Output of a DFT surrogate for materials that may not exist:

[ML-r2SCAN+rVV10 with HSE06 band edges] ScSb₃Te₆ (R-3m), ruthenium-for-scandium substitution (RuSc), optimal growth conditions for forming the defect (remark: further charges may be stable): formation energy for EF in the middle of the band gap = 0.9 eV
[ML-r2SCAN+rVV10 with HSE06 band edges] cadmium diarsenide (CdAs₂) (I4₁22), germanium-for-arsenic substitution (GeAs), optimal growth conditions for forming the defect (remark: further charges may be stable): formation energy for EF in the middle of the band gap = 1.1 eV
[ML-r2SCAN+rVV10 with HSE06 band edges] caesium cadmium bromide (CsCdBr₃) (P6₃/mmc), strontium-for-cesium substitution (SrCs), optimal growth conditions for forming the defect (remark: further charges may be stable): formation energy for EF in the middle of the band gap = 0.9 eV
[ML-r2SCAN with HSE06 band edges] W₄BaO₉ (C2/c), bromine-for-oxygen substitution (BrO), optimal growth conditions for forming the defect (remark: further charges may be stable): formation energy for EF in the middle of the band gap = 1.9 eV